Neural-network predictions (not simulated directly).

With ML-r2SCAN, we obtain for Mg₃NiAl₉Si₅ in P6̄2m, no. 189 an imaginary part of the interband dielectric function at 1 eV of 30.5.
Calculations on Ca₄Pd₁₂Si in Im3̄m, no. 229 with ML-r2SCAN yield an imaginary part of the interband dielectric function at 1 eV of 27.3.
With ML-r2SCAN, we obtain for Y₂Ni₂Zn in C2/c, no. 15 an imaginary part of the interband dielectric function at 1 eV of 38.9.
Calculations on Sr₃Al₂Ge₃ in P422, no. 89 with ML-r2SCAN yield an imaginary part of the interband dielectric function at 1 eV of 9.9.
With ML-r2SCAN, we obtain for YScPtGa in F4̄3m, no. 216 an imaginary part of the interband dielectric function at 1 eV of 20.8.
With ML-r2SCAN+rVV10, we obtain for AuAl₂TiS₅ in Pmmm, no. 47 an imaginary part of the interband dielectric function at 1 eV of 4.05.
Calculations on Ni₃AuP₈ in R3̄, no. 148 with ML-r2SCAN yield an imaginary part of the interband dielectric function at 1 eV of 12.5.
With ML-r2SCAN, we obtain for LaNZn11 in C2/m an imaginary part of the interband dielectric function at 1 eV of 46.0.